MnNb2V2Si3 (P2/m) / ML-r2SCAN meta-GGA / R(650 nm): 55.2 %